Estimates from a network trained on simulations for materials that may not exist (not calculations):

At the ML-r²SCAN with HSE06 band edges level, a NaSi contact to 3C-SiC(001) (remark: this method failed a lab check) shows a barrier height Φ_Bn of 0.35 eV. According to ML-r²SCAN+rVV10, Au(110)/single-layer ZrS₃ has an unrelaxed separation energy per unit area of 0.71 J m⁻². According to ML-r²SCAN+rVV10, Tl2BiScS4 (space group P2/m) has a shear modulus G of 27.1 GPa. According to ML-r²SCAN+rVV10, KMgGeAs2 (space group P-1) has a predicted E_gap of 1.09 eV. At the ML-r2SCAN level, the iridium tantalum oxide IrTaO₅ (space group P2₁/c) shows a direction-averaged coefficient of linear thermal expansion (CLTE) at room temperature of 4.0 ppm/K. According to an ML model of the study of adsorption in HSE06 (starting from r²SCAN's structures), the (113) surface of ZrPd9Al2 (space group P4/mmm) has a ΔE_ads(CO) at the HSE06 level of -1.77 eV. At the ML-HSE06 with spin–orbit coupling level, the Al₀.₁₂₅Ga₀.₈₇₅As₀.₃₇₅P₀.₆₂₅/AlP₀.₃₁₂₅As₀.₆₈₇₅ heterojunction, strained to GaAs (110) (remark: this method failed a lab check) shows a barrier height for holes going from the first layer to the second layer of 0.42 eV. According to ML-r2SCAN, Ti₀.₆₈Al₀.₂₈Ge₀.₀₄O₁.₈₆ glass (remark: a learned potential made the glass) has a static dielectric constant of 21.5. According to ML-r2SCAN, amorphous Ta61La32Si7 oxide (remark: a learned potential made the glass) has a static dielectric constant of 18.8. At the ML-r²SCAN on a learned potential's paths level, mercury diffusion via vacancies in ordered Mg₀.₅Hg₀.₅GeP₂ (space group I4̄) (ion charge: 3, path: the easiest) shows a diffusion energy barrier of 1.10 eV. According to ML-r2SCAN, the barium silver tin silicide Ba₂AgSnSi₂ (space group Fmmm) has a plasma frequency of 1.14 eV. At the ML-r2SCAN level, ordered Ca₀.₅Ba₀.₅F₂ (space group I4/mcm) shows an ε_∞ (r2SCAN) of 2.26. According to ML-r2SCAN, the calcium gallium niobium oxide CaGaNbO₅ (space group C2/c) has an electron effective mass m* of 1.11 m_0. At the ML-r²SCAN with HSE06 band edges level, Al on Sn's site in K4SnO4 (space group P-1) (remark: further charges may be stable) shows an acceptor level (-/0) above E_v of 2.45 eV. At the ML-r2SCAN level, LiInSb₄O₈ (space group F4̄3m) (evaluated at temperature T = 300 K) shows an isotopically pure lattice thermal conductivity of 2.20 W m-1 K-1. At the ML-r2SCAN level, W₀.₆₈Zn₀.₂₅Al₀.₀₇O₂.₄ glass (remark: a learned potential made the glass) shows a static dielectric constant of 10.0.